Estimates, from a fitted model

For each compound: ML-estimated elastic modulus [GPa]; ML-estimated incompressibility [GPa]; ML-estimated enthalpy of formation [eV/atom]
Ni$_{0.68}$Cu$_{0.32}$: 190, 170, -0.02
CaFeCoAs₂: 90, 60, -0.62
Ta3Pt2: 260, 270, -0.52
SrTi$_{2}$Zn$_{2}$O$_{7}$: 190, 150, -2.85
Ti$_{2}$V$_{8}$B$_{9}$As: 440, 230, -0.84